- CsKLaYTe4 in P1: ML-r²SCAN+rVV10 energy of formation -1.67 eV per atom
- melt-quenched amorphous (Al$_2$O$_3$)$_{0.307}$(SiO$_2$)$_{0.444}$(ZrO$_2$)$_{0.248}$: ML-r²SCAN+rVV10 (remark: a learned potential made the glass) Young's modulus 108 GPa
- As$_2$O$_9$Zr$_2$ in Cmce: ML-r2SCAN bulk modulus 136 GPa
- Li4FeN2 in P-1, (001) surface: ML-r2SCAN ionization potential 2.47 eV
- AlBiF$_6$ in R-3, (11-20) slab, from the bulk band edges: ML-r2SCAN ionization potential 9.15 eV
- melt-quenched amorphous (Nb$_2$O$_5$)$_{0.228}$(Ta$_2$O$_5$)$_{0.203}$(Sc$_2$O$_3$)$_{0.195}$(TiO$_2$)$_{0.374}$: ML-r²SCAN+rVV10 (remark: a learned potential made the glass) Young's modulus 101 GPa
- P$_8$Si$_5$Sm$_2$ in Cc, neutral V$_{\mathrm{P}}$ defect, P-rich conditions: ML-r2SCAN defect formation energy 2.01 eV
- As$_2$H$_8$N$_5$O$_7$S$_2$ in C2/c: ML-HSE06 estimated band gap 5.26 eV